| Formula | Symmetry | Functional | Elastic stiffness constant C33 [GPa] |
|---|---|---|---|
| GaSrS3 | Pnma | ML-r2SCAN+rVV10 | 66 |
| Ti5ScAl4 | P4/mmm, no. 123 | ML-DFT-r2SCAN | 146 |
| CuMgHgAlSe4 | I-4, no. 82 | ML-r2SCAN+rVV10 | 75 |
| W2Zr2C3 | C2/m, no. 12 | ML-DFT-r2SCAN | 443 |
| Ba7Sr6In2Pd | R-3m, no. 166 | ML-DFT-r2SCAN | 24 |
| LaCe3Gd3RuO12 | P-1, no. 2 | ML-DFT-r2SCAN | 220 |
| Ta6Ti5 | C2/m, no. 12 | ML-DFT-r2SCAN | 223 |
| Y2Cu2SnGe | P3m1, no. 156 | ML-DFT-r2SCAN | 113 |
| Sr3Cu4Ag2BiSe2 | R-3m, no. 166 | ML-DFT-r2SCAN | 88 |
| Sr2Co2RhIr2B4 | Fmmm, no. 69 | ML-DFT-r2SCAN | 338 |
| Tm5VTl2 | P-4m2 | ML-DFT-r2SCAN | 97 |
| Ra2HgF6 | Immm | ML-DFT-r2SCAN | 87 |
| Mn3Co2Cu3Sb4 | P-4m2 | ML-DFT-r2SCAN | 153 |
| ZnRhCrO4 | Imma, no. 74 | ML-r2SCAN+U | 267 |
| PSr2Au | Cmcm, no. 63 | ML-DFT-r2SCAN | 76 |
| TlAgSnTe2Se2 | P-1 | ML-r2SCAN+rVV10 | 38 |
| Nd2TiGeSe2O5 | P-1, no. 2 | ML-DFT-r2SCAN | 137 |
| Y4AgMn3O12 | P-1, no. 2 | ML-r2SCAN+U | 277 |
| LuTe2 | Pnnm, no. 58 | ML-DFT-r2SCAN | 87 |
| WPt2Cd | P4/mmm, no. 123 | ML-DFT-r2SCAN | 272 |
| SrZrSb | P4/nmm, no. 129 | ML-r2SCAN+rVV10 | 98 |
| Ca5CuGe4 | P4/mmm, no. 123 | ML-DFT-r2SCAN | 97 |
| Ti4AlSi7 | I-4m2, no. 119 | ML-DFT-r2SCAN | 253 |
| AlSi2Pd10Rh6 | Cm, no. 8 | ML-DFT-r2SCAN | 287 |
| Ni2IrSb | Cmmm | ML-DFT-r2SCAN | 347 |
| Zn2Pd4GaAl | P4/mmm | ML-DFT-r2SCAN | 175 |
| La2YPd3Si4 | P-4m2, no. 115 | ML-DFT-r2SCAN | 156 |
| La3Sc2AsS6 | Cmc21, no. 36 | ML-r2SCAN+rVV10 | 121 |
| Ba3SrGe2O8 | P-3m1 | ML-DFT-r2SCAN | 170 |
| MnFe4Si2Sn | P3m1, no. 156 | ML-DFT-r2SCAN | 223 |
| Tl5S2Br | I4/mcm, no. 140 | ML-r2SCAN+rVV10 | 39 |
| CaCdO2 | I41/amd, no. 141 | ML-DFT-r2SCAN | 192 |